Neural-network predictions

When the β-Ga<sub>2</sub>O<sub>3</sub>(-201)–ScNi<sub>2</sub>Ga interface is calculated with ML-r2SCAN with HSE06 band edges (remark: this method failed a lab check), the barrier height Φ<sub>Bn</sub> is -0.25 eV. When the diamond(110)–TiB interface is calculated with ML-r2SCAN with HSE06 band edges (remark: this method failed a lab check), the barrier height Φ<sub>Bn</sub> is 4.32 eV. When the ZnTe(110)–VSb<sub>2</sub> interface is calculated with ML-r2SCAN with HSE06 band edges (remark: this method failed a lab check), the barrier height Φ<sub>Bn</sub> is 1.34 eV. When V2B3 on GaAs(001) is calculated with ML-r2SCAN with HSE06 band edges (remark: this method failed a lab check), the barrier height Φ<sub>Bn</sub> is 0.62 eV. When the AlAs(001)–V<sub>2</sub>C interface is calculated with ML-r2SCAN with HSE06 band edges (remark: this method failed a lab check), the barrier height Φ<sub>Bn</sub> is 0.82 eV. When the AlN(000-1)–YRh<sub>2</sub> interface is calculated with ML-r2SCAN with HSE06 band edges (remark: this method failed a lab check), the barrier height Φ<sub>Bn</sub> is 1.62 eV. We ran ML-r2SCAN with HSE06 band edges on the ZnO(10-10)–VIr<sub>3</sub> interface (remark: this method failed a lab check) and found that its barrier height Φ<sub>Bn</sub> is -0.06 eV. We ran ML-r2SCAN with HSE06 band edges on the GaN(000-1)–α-FeSi<sub>2</sub> interface (remark: this method failed a lab check) and found that its barrier height Φ<sub>Bn</sub> is -0.17 eV.